These calculated values have been blurred a little, so none is exact

diamond cubic Si in Fd-3m, Ga on Si's site next to N on Si's site | approximate HSE06 hybrid DFT | binding energy (positive if they attract) (Ga_Si(-1) + N_Si(+1) → Ga_Si–N_Si(0)) 1.07 eV
bixbyite In2O3 in Ia-3, vacancy–Si defect pair (v_In–Si_In) | approximate HSE06 hybrid DFT (remark: the host may rearrange around Si_In–v_In(+3); v_In(+2) can rearrange into a lower defect; the host may rearrange around v_In(+2)) | binding energy (positive if they attract) (Si_In(+1) + v_In(+2) → Si_In–v_In(+3)) 0.9 eV